{"formula": "tetragonal Sc2PdZn", "sg": "#107", "xc": "ML-r2SCAN", "elastic modulus c44 [GPa]": 55.4}
{"formula": "BiSc2F3", "sg": "Pmmm", "xc": "ML-r²SCAN+rVV10", "elastic modulus c44 [GPa]": 14.5}